Predictions of a model fitted to DFT for materials that may not exist (not simulated directly).

We ran ML-HSE06 hybrid DFT on trigonal Yb10Ca3Ge12 (space group P-3m1) and found that its estimated band gap is 0.00 eV.
When Ga and La on each other's sites in GaLaO4 (space group P21/c) (charge: 0) is calculated with ML-r2SCAN meta-GGA, the energy to exchange two nearby atoms is 3.28 eV.
When hexagonal Ir12U2Si7 (space group P-6) is calculated with ML-r2SCAN meta-GGA, the bulk modulus is 247 GPa.
When Cu at the Zn position (Cu_Zn) in trigonal ZnMg2O3 (space group P-3m1) is calculated with ML-r²SCAN with HSE06 band edges (remark: further charges may be stable), the transition level above valence band (+1/0) is 1.54 eV.
We ran ML-r2SCAN meta-GGA on tetragonal ZnSrSF2 (space group P4mm) and found that its hole mass is 1.28 m_e.
We ran ML-HSE06 + SOC on the Cd0.125Mg0.875Se/Cd0.5Mg0.5S heterojunction, coherently strained to (001)-oriented InP (remark: this method failed a lab check) and found that its electron barrier from the first layer into the second is -0.41 eV.
When Tc3Os on a ZrO2 substrate is calculated with ML-r2SCAN meta-GGA (remark: a learned potential made the glass), the unrelaxed work of separation is 2.70 J/m².
We ran ML-r²SCAN+rVV10 with HSE06 band edges on Fm-3m NaBr(110) on Fm-3m Na2Te(110), fit 3 and found that its valence offset (film less substrate) is -2.05 eV.